# Estimates from a network trained on simulations for materials that may not exist (not simulated directly)

When a (001)-oriented surface of Cu3In2Sm9C2 (space group P4/mmm, #123) is calculated with ML-BEEF-vdW, on RPBE's structures, the energy of adsorption E_ad of hydrogen at the BEEF-vdW level is -0.63 eV.
When the (151) surface of ZrRe2Ge (space group Cmcm) is calculated with an ML model of the study of adsorption in HSE06+D4 (starting from r2SCAN's structures), the HSE06+D4 adsorption energy of hydrogen is -1.28 eV.
When a (11-21)-oriented surface of Pd2Ge (space group P-62m, #189) is calculated with ML-RPBE, the OH adsorption energy using the revised PBE functional of Hammer, Hansen and Nørskov is 0.33 eV.
We ran ML-r2SCAN meta-GGA on a (110)-oriented surface of GaZr3P (space group Cmcm, #63) and found that its C adsorption energy (r2SCAN) is 1.08 eV.
When the (001) surface of HfZr3O8 (space group Immm) is calculated with ML-RPBE, the RPBE adsorption energy of O is 2.83 eV.
We ran ML-RPBE on a (001)-oriented surface of Nb10Ag9O30 (space group P-1, #2) and found that its RPBE adsorption energy of O is 3.05 eV.
When a (221)-oriented surface of Zn3Pt5 (space group Cmmm, #65) is calculated with an ML model of the study of adsorption in HSE06 (starting from r2SCAN's structures), the adsorption energy E_ads of CO calculated with the HSE06 hybrid functional is -1.93 eV.
We ran ML-RPBE on a (010)-oriented surface of Ni32SiBi30Te (space group Cm, #8) and found that its RPBE adsorption energy of N is 0.84 eV.